ML-r2SCAN+rVV10 predicts that amorphous In<sub>0.77</sub>Nb<sub>0.12</sub>W<sub>0.11</sub>O<sub>1.78</sub> (remark: a learned potential made the glass) has a Young's modulus of 95 GPa.
ML-r2SCAN+rVV10 gives amorphous Ge<sub>0.42</sub>Te<sub>0.22</sub>Se<sub>0.36</sub> (remark: a learned potential made the glass) a Young's modulus of 23.8 GPa.
ML-r2SCAN+rVV10 gives amorphous aluminum silicon oxynitride (Si/(Al+Si) = 0.25, N/(N+O) = 0.51) (remark: a learned potential made the glass) a Young's modulus of 196 GPa.
ML-r2SCAN+rVV10 predicts that amorphous In<sub>0.24</sub>Ge<sub>0.35</sub>Si<sub>0.41</sub> (remark: a learned potential made the glass) has a Young's modulus of 77 GPa.